# Learned estimates of DFT results for real and hypothetical materials (not first-principles results)

crystal & space group & case & functional & remark & result \\
\hline
ordered AlAs$_{0.2}$Sb$_{0.8}$ & Cmc2$_{1}$ & S$_{Sb}$ defect & an ML model of the study of a defect (r2SCAN+rVV10, against HSE06's band edges) & further charges may be stable & defect formation energy at mid-gap under the most favorable growth conditions 1.3 eV \\
CoSbS & P213 & Fe on Co's site & an ML model of the study of a defect (r2SCAN, against HSE06's band edges) & further charges may be stable & defect formation energy at mid-gap under the most favorable growth conditions 0.7 eV \\
ScNO$_{4}$ & P3m1 & Sc$_{i}$ defect, defect formation energy minimized over growth conditions & ML-r2SCAN with HSE06 band edges & further charges may be stable & formation energy (E$_{F}$ = E$_{g}$/2) 4.4 eV \\
Mg3ZnS4 & P-43m & interstitial H & an ML model of the study of a defect (r2SCAN, against HSE06's band edges) & further charges may be stable & defect formation energy at mid-gap under the most favorable growth conditions 1.8 eV \\
Cs$_{2}$LiAl$_{3}$F$_{12}$ & R$\bar{3}$m & Ba$_{Cs}$ defect, defect formation energy minimized over growth conditions & ML-r2SCAN with HSE06 band edges & further charges may be stable & formation energy (E$_{F}$ = E$_{g}$/2) -1.2 eV \\
Sr$_{2}$CaP$_{2}$ & Cmc2$_{1}$ & H$_{i}$ defect & an ML model of the study of a defect (r2SCAN+rVV10, against HSE06's band edges) & further charges may be stable & defect formation energy at mid-gap under the most favorable growth conditions 1.1 eV \\
PrTaO$_{4}$ (praseodymium orthotantalate) & P2$_{1}$/c & H$_{i}$ defect & an ML model of the study of a defect (r2SCAN+rVV10, against HSE06's band edges) & further charges may be stable & defect formation energy at mid-gap under the most favorable growth conditions 0.2 eV \\
Ga$_{2}$GeSe & I$\bar{4}$2d & Be$_{Ga}$ defect, defect formation energy minimized over growth conditions & ML-r2SCAN with HSE06 band edges & further charges may be stable & formation energy (E$_{F}$ = E$_{g}$/2) 0.9 eV \\
MgAl$_{2}$SnN$_{4}$ & Pc & Li$_{Mg}$ defect & an ML model of the study of a defect (r2SCAN+rVV10, against HSE06's band edges, with one trapped carrier's self-interaction removed) & further charges may be stable & defect formation energy at mid-gap under the most favorable growth conditions 1.6 eV \\
Na$_{2}$HgO$_{2}$ & I4/mmm & Hg$_{i}$ defect, defect formation energy minimized over growth conditions & ML-r2SCAN with HSE06 band edges & further charges may be stable & formation energy (E$_{F}$ = E$_{g}$/2) 2.6 eV \\
BaSn$_{3}$O$_{4}$ & P$\bar{6}$2c & Co$_{i}$ defect & an ML model of the study of a defect (r2SCAN, against HSE06's band edges) & further charges may be stable & defect formation energy at mid-gap under the most favorable growth conditions 2.3 eV \\
Sr$_{3}$(PO$_{4}$)$_{2}$ (strontium phosphate) & R$\bar{3}$m & La$_{Sr}$ defect, defect formation energy minimized over growth conditions & ML-r2SCAN with HSE06 band edges & further charges may be stable & formation energy (E$_{F}$ = E$_{g}$/2) -0.1 eV \\
OsTe$_{2}$ (osmium ditelluride) & Pnnm & As$_{Te}$ defect, defect formation energy minimized over growth conditions & ML-r2SCAN with HSE06 band edges & further charges may be stable & formation energy (E$_{F}$ = E$_{g}$/2) 0.5 eV \\
Sr$_{3}$(VO$_{4}$)$_{2}$ & R$\bar{3}$m & Cl$_{O}$ defect, defect formation energy minimized over growth conditions & ML-r2SCAN with HSE06 band edges & further charges may be stable & formation energy (E$_{F}$ = E$_{g}$/2) 1.3 eV \\
PbBe2S3 & Cc & interstitial Be, in the growth that favours it most & ML-r2SCAN with HSE06 band edges & further charges may be stable & formation energy (E$_{F}$ = E$_{g}$/2) 2.0 eV \\
BaCa2O3 & P-3m1 & N on O's site, in the growth that favours it most & ML-r2SCAN with HSE06 band edges & further charges may be stable & formation energy (E$_{F}$ = E$_{g}$/2) 1.4 eV \\